According to ML-r2SCAN meta-GGA, AgPdTiZr [P4mm] has a Debye sound velocity vD of 2.92 km s⁻¹. At the ML-r2SCAN meta-GGA level, Au8GeSb2 [C2/m] shows an incompressibility K of 99 GPa. According to ML-r2SCAN meta-GGA, BiAg2Ru8 [C2/m] has a minimum unscreened ħω_p over polarizations of 2.47 eV. According to ML-r2SCAN shifted to the HSE06 gap, CaTaAsAuF13 [P-1] has a predicted optical absorption onset relative to Eg of 0.294 eV.